Neural-network predictions for possibly hypothetical materials

Crystal & Method & Remark & Estimated optical band gap (Tauc) [eV] \\
\hline
a-Te$_{0.73}$In$_{0.18}$Pb$_{0.09}$ & ML-r2SCAN with HSE06's shift & a learned potential made the glass; this method failed a lab check & 0.68 \\